Estimated by a model fitted to DFT

* Fm-3m Rh(100) on P4/mmm NbRu(101): surrogate r2SCAN+rVV10 work of separation (WoS) 5.47 J m⁻²
* orthorhombic Pd7Se4(110)/hexagonal K3Bi(10-10) stack: surrogate r2SCAN+rVV10 (remark: this method failed a lab check: work of separation) work of separation (WoS) 1.09 J m⁻²